Surrogate-model predictions

Task: estimate the ML-estimated r2SCAN+rVV10 result for a fluorite-type HgF<sub>2</sub> (111)/orthorhombic BaCO<sub>3</sub> (100) junction.
Answer: work of separation 0.83 J/m²